Surrogate-model predictions

We ran ML-predicted r2SCAN+rVV10 on AgInO2(01-12)/MgO(100) and found that its interface separation energy is 0.93 J/m². We ran ML-predicted r2SCAN+rVV10 on Co2MnGa(110)/CuInS2(101) (remark: this method failed a lab check: work of separation) and found that its interface separation energy is 1.73 J/m². When Ta4AlC3(0001)/KMgF3(100) is calculated with ML-predicted r2SCAN+rVV10 (remark: this method failed a lab check: work of separation), the interface separation energy is 0.78 J/m². We ran ML-predicted r2SCAN+rVV10 on P63/m Nb3S4(10-10) on P6/mmm YGa2(10-11) and found that its interface separation energy is 1.53 J/m².